According to ML-r2SCAN, Ta<sub>0.66</sub>Si<sub>0.34</sub>O<sub>2.16</sub>N<sub>0.114</sub> glass (remark: a learned potential made the glass) has a formation energy of -2.81 eV/atom. According to ML-r2SCAN+rVV10, two-layer PbBi<sub>2</sub>Te<sub>2</sub>S<sub>2</sub> (remark: this method failed a lab check) has a work of separation of 0.291 J/m². According to ML-r2SCAN, V<sub>3</sub>Nb<sub>2</sub>MnTiTa<sub>4</sub> (R-3m) has a predicted band gap of 0.00 eV. According to an ML model of the study of adsorption in HSE06+D4 (starting from r2SCAN's structures), a (001)-oriented Lu<sub>2</sub>SrO<sub>4</sub> surface (Pnma) has an adsorption energy of F by HSE06+D4 of 0.09 eV. According to ML-PBEsol+U, Nb<sub>3</sub>Ti<sub>3</sub>Co<sub>2</sub>Ba<sub>7</sub>NaO<sub>24</sub> (R3m) has a static permittivity of 62.7. At the ML-r2SCAN+rVV10 level, a neutral S vacancy in Li3TaSeS3 (R3m) (S-rich) shows a defect formation energy of 4.32 eV. According to ML-r2SCAN, Sc<sub>3</sub>MnBa (Pm-3m) has a predicted band gap of 0.00 eV. According to ML-r2SCAN, amorphous SiO2/HfO2 with an oxide layer of 75% Ga and 25% Mo (remark: a learned potential made the glass; this method failed a lab check; the HfO2 is largely crystalline) has a threshold shift of 0.092 V. According to ML-HSE06, ordered K<sub>2.5</sub>Na<sub>0.5</sub>OBr (Amm2) has a predicted band gap of 2.51 eV. According to ML-r2SCAN, C<sub>4</sub>H<sub>2</sub>P<sub>2</sub>OCl<sub>4</sub> (P-42<sub>1</sub>m) has an electronic permittivity of 2.82. At the ML-r2SCAN with HSE06 band edges level, a Mg atom occupying a Sm lattice site in CsSmGe2O6 (C2/c, #15) (Δμ at the growth limit of lowest defect ΔHf) (remark: further charges may be stable) shows a formation energy with Fermi level in mid gap of 0.81 eV. At the ML-r2SCAN level, the RhO<sub>2</sub>/AlSb(001) contact shows an interface energy of -5.76 J/m². According to ML-r2SCAN, the V<sub>5</sub>Si<sub>3</sub>/Ga<sub>2</sub>AsP(001) contact has an interface energy of 1.33 J/m². According to ML-HSE06, As on Se's site in Rb2Se2 (P-62m) (remark: further charges may be stable) has a transition level above valence band (+1/0) of 0.54 eV. At the ML model of the study of a defect (r2SCAN, against HSE06's band edges) level, interstitial H in Mg2GaSbN4 (Pmn21) (remark: further charges may be stable) shows a defect's formation energy in mid-gap, under the growth that favours it of 0.56 eV. According to ML-r2SCAN with hybrid band edges, after melting in r2SCAN, an InGaAs<sub>2</sub> channel with an amorphous Al<sub>2</sub>Ti<sub>2</sub>O<sub>7</sub> dielectric (remark: this method failed a lab check) has an electron barrier of 1.91 eV.